Crystal  Space group  System  Method  Remark  Result
FePt6Ga5  Immm  -  ML-r²SCAN  -  figure of merit ρλ along the optimal transport axis 13.7 ×10⁻¹⁶ Ω m²
grossite calcium dialuminate  -  tin substituting for oxygen, at the chemical potential limit most favorable to the defect  ML-r²SCAN with HSE06 band edges  further charges may be stable  formation energy (charge -1, Fermi level at VBM) 8.55 eV
NaC<sub>2</sub>O<sub>3</sub>I<sub>2</sub>H<sub>3</sub>  P2<sub>1</sub>/m  -  ML-r²SCAN  -  predicted V(∂E<sub>g</sub>^dir/∂V) 1.10 eV
Cr<sub>2</sub>H<sub>4</sub>O<sub>9</sub>V<sub>3</sub>  P31m  -  ML-r²SCAN+U  -  net magnetization 0.110 T
FePW  Pnma  -  ML-r²SCAN  -  maximum phonon frequency 475 cm⁻¹
Al<sub>5</sub>GaPb  P4/mmm  -  ML-r²SCAN  -  transverse sound velocity 1.83 km/s
V4CrOsRh3  C2/m  -  ML-r²SCAN  -  mass per unit volume 10.4 g/cm3
Ga<sub>4</sub>IrK<sub>5</sub>  P4/mmm  -  ML-r²SCAN  -  elastic anisotropy index Aᵁ 1.84